{"formula": "La4Sb2BiTe", "sg": "P4/mmm, tetragonal", "xc": "ML-r2SCAN+rVV10", "C13 [GPa]": 32}
{"formula": "Sc2BiGeSi", "sg": "C2/m, monoclinic", "xc": "ML-r2SCAN", "C13 [GPa]": 45}
{"formula": "Mo4Ni3", "sg": "Pbam", "xc": "ML-r2SCAN", "C13 [GPa]": 174}
{"formula": "Sr2Pd3Sb3", "sg": "Immm, orthorhombic", "xc": "ML-r2SCAN", "C13 [GPa]": 57}
{"formula": "NbSeS", "sg": "P21/m, monoclinic", "xc": "ML-r2SCAN+rVV10", "C13 [GPa]": 15}
{"formula": "AgIrO3", "sg": "Pmma, orthorhombic", "xc": "ML-r2SCAN", "C13 [GPa]": 106}
{"formula": "Sc8SnSbPt2S4", "sg": "P2, monoclinic", "xc": "ML-r2SCAN+rVV10", "C13 [GPa]": 66}
{"formula": "PrNi22Sn4Ge12", "sg": "P-421m, tetragonal", "xc": "ML-r2SCAN", "C13 [GPa]": 118}
{"formula": "Sc6NiSi2", "sg": "P-62m, hexagonal", "xc": "ML-r2SCAN", "C13 [GPa]": 66}
{"formula": "Ba2Sr2LaZrGa8", "sg": "Immm, orthorhombic", "xc": "ML-r2SCAN", "C13 [GPa]": 26}
{"formula": "Ba2RhPdZn6", "sg": "R-3m, rhombohedral", "xc": "ML-r2SCAN", "C13 [GPa]": 41}
{"formula": "Pb2BiV2O8(OH)", "sg": "P21/m, monoclinic", "xc": "ML-r2SCAN+U", "C13 [GPa]": 41}
{"formula": "MnScKF6", "sg": "P312", "xc": "ML-r2SCAN+U", "C13 [GPa]": 29}
{"formula": "Ca2Sr2Co", "sg": "P4/mmm, tetragonal", "xc": "ML-r2SCAN", "C13 [GPa]": 13}
{"formula": "Ba8Pd5Au", "sg": "I-4, tetragonal", "xc": "ML-r2SCAN", "C13 [GPa]": 19}
{"formula": "BaNi4Cd2Ge4", "sg": "I-42m, tetragonal", "xc": "ML-r2SCAN", "C13 [GPa]": 66}
{"formula": "La2Rh4SiSb3", "sg": "P-4m2, tetragonal", "xc": "ML-r2SCAN", "C13 [GPa]": 112}
{"formula": "FeSmF6", "sg": "P-31c, trigonal", "xc": "ML-r2SCAN+U", "C13 [GPa]": 33}
{"formula": "Ni2(CdO4)3", "sg": "P-1, triclinic", "xc": "ML-r2SCAN+U", "C13 [GPa]": 59}
{"formula": "MoNiRuPt", "sg": "Pmmm", "xc": "ML-r2SCAN", "C13 [GPa]": 213}
{"formula": "Ca2MgZn3Ge4", "sg": "P-4m2, tetragonal", "xc": "ML-r2SCAN", "C13 [GPa]": 38}
{"formula": "NdHfSi2", "sg": "I41/amd, tetragonal", "xc": "ML-r2SCAN", "C13 [GPa]": 56}
{"formula": "Cu5InGe", "sg": "P4/mmm, tetragonal", "xc": "ML-r2SCAN", "C13 [GPa]": 105}
{"formula": "Tm2MgScAu4", "sg": "P-4m2, tetragonal", "xc": "ML-r2SCAN", "C13 [GPa]": 87}